A fitted model's guesses for materials that may not exist (not first-principles results)

When CdSe(112̄0) (space group P6₃mc) is calculated with ML-r2SCAN, the ionization potential is 6.01 eV.
We ran ML-r2SCAN on Lu₂Te₃(010) (space group Fddd) and found that its ionization potential is 5.22 eV.
When CaGeO₃(110) (space group P2₁/c) is calculated with ML-r2SCAN, the ionization potential is 6.41 eV.
When MgCdPN₃(010) (space group Pna2₁) is calculated with ML-r2SCAN, the ionization potential is 4.49 eV.
We ran ML-r2SCAN on K₂Mo₂O₇(100) (space group Cmce) and found that its ionization potential is 6.28 eV.
We ran ML-r2SCAN on Ba₅Sr₂Ca₃B₂₀C₂₀(110) (space group P4̄) and found that its ionization potential is 2.73 eV.
We ran ML-r2SCAN+rVV10 on BeAl₂GeAs₄(102) (space group I4̄2m) and found that its ionization potential is 5.38 eV.
We ran ML-r2SCAN+rVV10 on Sc₂O₃(001) (space group P2₁/m) and found that its ionization potential is 7.01 eV.
When the (10-12) surface of KNaTe (space group P63/mmc) is calculated with ML-r2SCAN+rVV10, the ionization potential is 3.85 eV.
When the (100) surface of CsBr (space group Fm-3m) is calculated with ML-r2SCAN+rVV10, the ionization potential is 5.96 eV.
When NiBaSiO₄(001) (space group Pnma) is calculated with ML-r2SCAN, the ionization potential is 4.34 eV.
We ran ML-r2SCAN on the (001) surface of Ca2PbZrO6 (space group P-1) and found that its ionization potential is 5.32 eV.
When C₈H₁₉NO₈(001) (space group P1̄) is calculated with ML-r2SCAN, the ionization potential is 5.65 eV.
We ran ML-r2SCAN on the (01-11) surface of Al2GeS4 (space group P-3m1) and found that its ionization potential is 5.49 eV.
When Cs₄Na₁₂Ca₃CdSb₈(0001) (space group R3̄m) is calculated with ML-r2SCAN+rVV10, the ionization potential is 2.07 eV.
We ran ML-r2SCAN on K₄HfTe₄(110) (space group P4₂/nmc) and found that its ionization potential is 4.53 eV.
We ran ML-r2SCAN on CdSiF₆(0001) (space group R3̄) and found that its ionization potential is 9.65 eV.
When RaGeS₃(102̄) (space group C2/c) is calculated with ML-r2SCAN, the ionization potential is 5.48 eV.
When BeN₅O₅F₇(101̄1) (space group P6₃/mmc) is calculated with ML-r2SCAN+rVV10, the ionization potential is 7.50 eV.
We ran ML-r2SCAN+rVV10 on UTe₂I₂(001) (space group P1̄) and found that its ionization potential is 5.51 eV.
When the (10-2) surface of K6Si2O7 (space group P21/c) is calculated with ML-r2SCAN, the ionization potential is 3.39 eV.
We ran ML-r2SCAN on Li₂Ga₂NbBiO₈(201) (space group P222₁) and found that its ionization potential is 6.10 eV.
We ran ML-r2SCAN+rVV10 on the (010) surface of C2H8BrN (space group C2/c) and found that its ionization potential is 6.42 eV.
When CsLiCdTe₂(001) (space group I4̄m2) is calculated with ML-r2SCAN, the ionization potential is 2.82 eV.